Rough figures, taken from calculations and perturbed at random

monoclinic HfO2, complex of a Nb_Hf substitution and an O_i interstitial
functional: approximate HSE06
remark: Nb_Hf–O_i(+1) is lower with its parts further apart
distance of the +2/+1 level below the conduction band: 4.5 eV

monoclinic ZrO2 (P21/c), complex of C at an O site and Si substituting for Zr
functional: approximate HSE06
binding energy in the neutral charge state: 2.08 eV

4H-SiC, Ge_Si substitutional defect with F substituting for C as its nearest neighbour
functional: approximate HSE06
distance of the 0/-1 level below the conduction band: 0.13 eV